Surrogate-model predictions

{"formula": "Ta4AlC3(0001) on a KPrTe2(10-14) substrate", "xc": "ML-predicted r2SCAN+rVV10", "remark": "this method failed a lab check: work of separation", "work of separation per unit area [J/m²]": 1.3}
{"formula": "Pd3S(001) on a titanium(0001) substrate", "xc": "ML-predicted r2SCAN+rVV10", "work of separation per unit area [J/m²]": 4.2}